A fitted model's guesses for real and hypothetical materials.

At the ML-r2SCAN level, the Mn–Pt exchange defect in hexagonal MnPt3S6 in P6322 (charge: 0) shows a formation energy of a close antisite pair of 0.29 eV. According to ML-r2SCAN, trigonal HfCa2P2 in P-3m1 has a formation energy from the elements of -1.15 eV atom⁻¹. At the ML-r2SCAN level, amorphous Al0.44Sc0.34Si0.22OxNy (N/(N+O) = 0.35) (remark: a learned potential made the glass) shows a dielectric constant κ (static) of 12.5. According to ML-HSE06 with spin–orbit coupling, the junction between AlxGa1−xP (x = 0.8125) and GaSb, strained to GaSb (001) (remark: this method failed a lab check) has a band offset CBM(second layer) − CBM(first layer) of 0.54 eV. At the ML-r2SCAN level, monoclinic EuSeO3 in P21/c shows an isotropic average of the lattice thermal conductivity tensor at 300 K without isotopic disorder (phonon Boltzmann equation, r2SCAN meta-GGA) of 1.66 W/mK. According to ML-r2SCAN, Fr3ScSi2O6F2 in Cmm2 (remark: without LO-TO splitting) has a highest optical phonon frequency at Γ of 1023 1/cm. At the ML-r2SCAN+rVV10 with HSE06 band edges level, a substitutional O impurity at the F site in rhombohedral Mn2BrF3 in R-3m (in the growth that favours it most) (remark: further charges may be stable) shows a midgap formation energy of 0.50 eV. At the ML-r2SCAN level, lithium in tungsten at 400 K shows a segregation free energy at grain boundaries (ΔF_seg) of -0.85 eV. According to ML-HSE06 with spin–orbit coupling, the junction between Si1−xGex (x = 0.9375) and GaAs1−xSbx (x = 0.5625), strained to GaSb (001) (remark: this method failed a lab check) has a band offset VBM(first layer) − VBM(second layer) of 0.30 eV. According to ML-HSE06, Ag2C2O4 in P21/c has a high-frequency dielectric constant ε∞ of 3.41. At the ML-r2SCAN level, the (100) surface of Ca2TiTcO6 in P21/c shows a surface energy per unit area of 1.46 J/m^2. According to ML-r2SCAN+rVV10, triclinic H14C14N2ClO4 in P-1 has an effective mass of electrons of 8.5 m_e. At the ML-r2SCAN+rVV10 with HSE06 band edges level, the tetragonal HfO2 (101)/SrBi2V2S9 (100) [Cmc21] heterojunction shows a band offset VBM(film) − VBM(substrate) of -1.79 eV. According to ML-r2SCAN with HSE06 band edges, SrGe on GaP(110) (remark: this method failed a lab check) has a Schottky barrier height for electrons of 1.12 eV. At the ML-r2SCAN+rVV10 level, amorphous ZnO-GeO2-SiO2-In2O3 (19.8 mol% GeO2, 18.7 mol% SiO2 and 4.2 mol% In2O3, balance ZnO) (remark: a learned potential made the glass) shows an energy of formation from the elements of -1.94 eV atom⁻¹. At the ML model of a dielectric-dependent hybrid with spin–orbit coupling level, NaNbO3/KTa0.25Nb0.75O3 on LSAT(001) (remark: this method failed a lab check) shows a band offset VBM(first layer) − VBM(second layer) of -0.10 eV. At the ML-r2SCAN level, a (11-24) slab of hexagonal PbTi3N2 in P63/mmc shows a work function Φ of 3.49 eV. At the ML-r2SCAN level, orthorhombic La5CdSn6Ge2Ir8 in Amm2 shows a shear modulus of elasticity of 51 GPa. At the ML model of a dielectric-dependent hybrid with spin–orbit coupling level, the junction between LaAlO3 and YLuO3, strained to AgNbO3 (001) (remark: this method failed a lab check) shows a band offset VBM(first layer) − VBM(second layer) of -0.32 eV. According to ML-r2SCAN+rVV10, amorphous Ge24S43Se7Sn26 (remark: a learned potential made the glass) has an E-modulus of 29.1 GPa. At the ML-r2SCAN level, NbCr3 in Fm-3m shows a ρ(300 K) of 11.5 μΩ cm. At the ML-HSE06 level, amorphous La2O3-SiO2-TiO2 (37.2 mol% SiO2 and 7.8 mol% TiO2, balance La2O3) (remark: a learned potential made the glass) shows a predicted Eg including tail states of 5.14 eV. According to ML-r2SCAN, a neutral N vacancy in Mg2InAsN4 in Pmn21 (N-rich) has a ΔEf of 2.23 eV. At the ML-r2SCAN level, NaCl-type ThGe shows a plasma energy of 1.66 eV.